Properties predicted by machine learning for materials that may not exist

Cu2YLaS4 (space group Pnn2) by ML-r²SCAN+rVV10 -> mh* 1.1 m_0
Sc3In3Ga4F18 (space group R-3c) by ML-r2SCAN meta-GGA -> mh* 7 m_0
Sn14H18Br2N2O2 (space group P1) by ML-r²SCAN+rVV10 -> mh* 1.2 m_0
Ag2Rb3AtO6 (space group C2/m) by ML-r2SCAN meta-GGA -> mh* 4 m_0
Ba2Zr3Te2As2S9 (space group Cm) by ML-r2SCAN meta-GGA -> mh* 0.9 m_0
Cs13Fe17O32 (space group I-4) by ML-r²SCAN+U -> mh* 15 m_0
Cs2AgAuH6 (space group I4/mmm) by ML-r2SCAN meta-GGA -> mh* 0.7 m_0
CsK2MgCl5 (space group Immm) by ML-r²SCAN+rVV10 -> mh* 3.0 m_0
Tl3(B12H12)Cl (space group R-3m) by ML-r2SCAN meta-GGA -> mh* 1.7 m_0
Cs5LiInBiP2 (space group Ibam) by ML-r²SCAN+rVV10 -> mh* 1.4 m_0
CaYCuSe3 (space group Cmcm) by ML-r²SCAN+rVV10 -> mh* 0.9 m_0
Ru2SF5 (space group Pc) by ML-r²SCAN+U -> mh* 6 m_0
CaB2O4 (space group C2/c) by ML-r2SCAN meta-GGA -> mh* 4 m_0
Ag4BaGe2S7 (space group P2_1) by ML-r2SCAN meta-GGA -> mh* 1.1 m_0
BaYAgS3 (space group P2_1/m) by ML-r²SCAN+rVV10 -> mh* 1.0 m_0
LiCdBiCl6 (space group P-31c) by ML-r2SCAN meta-GGA -> mh* 2.6 m_0
K2Zn2Ge2O7 (space group P-31m) by ML-r2SCAN meta-GGA -> mh* 2.9 m_0
C18H10Cr2O6 (space group P2_1/c) by ML-r²SCAN+rVV10 -> mh* 21 m_0
Dy3BeAuS7 (space group P6_3) by ML-r2SCAN meta-GGA -> mh* 1.3 m_0
TlEu(CO3)2 (space group C2/c) by ML-r2SCAN meta-GGA -> mh* 4 m_0
Li8TiInCu3O9 (space group R3m) by ML-r²SCAN, averaged at 300 K, over all directions -> average hole effective mass 5 m_0
InMoH2Cl8 (space group P-1) by ML-r²SCAN+U+rVV10 -> mh* 7 m_0
NiMn5O4(BiO3)2 (space group Pmc2_1) by ML-r²SCAN+U -> mh* 4 m_0
Ge16H13BrO2S (space group P-1) by ML-r²SCAN+rVV10 -> mh* 1.5 m_0
CaBe3O4 (space group P222_1) by ML-r2SCAN meta-GGA -> mh* 2.5 m_0
SnV3(PO4)4 (space group P-3) by ML-r²SCAN+U -> mh* 13 m_0
In2GeS (space group I-42d) by ML-r²SCAN+rVV10 -> mh* 0.7 m_0
OsBrH6 (space group C2/c) by ML-r²SCAN+rVV10 -> mh* 5 m_0
LiGdCr8Sn4Se20 (space group Pnma) by ML-r2SCAN meta-GGA -> mh* 2.1 m_0
NaSrAsS4 (space group P2_1/m) by ML-r²SCAN+rVV10 -> mh* 1.1 m_0
BiOF (space group P-3m1) by ML-r2SCAN meta-GGA -> mh* 2.6 m_0
CsPo2Cl3 (space group Cmcm) by ML-r2SCAN meta-GGA -> mh* 0.5 m_0